Estimates for ideal, clean interfaces

Compound  Method  Remark  Result
Y2BiO2 (001) on top of SrSnO3 (010)  estimated r2SCAN+rVV10  this method failed a lab check: work of separation  work of separation per unit area 3.29 J/m2
PtGe (101) on top of TlCl (110)  estimated r2SCAN+rVV10  this method failed a lab check: work of separation  work of separation per unit area 0.76 J/m2
La (111)–Ti-terminated Ti5Si3 (10−11) interface  estimated r2SCAN+rVV10  this method has passed no lab check, and failed one on pairs that react  interface separation energy 2.6 J/m2
In (101) on top of V3Sn (100)  estimated r2SCAN+rVV10  -  work of separation per unit area 2.17 J/m2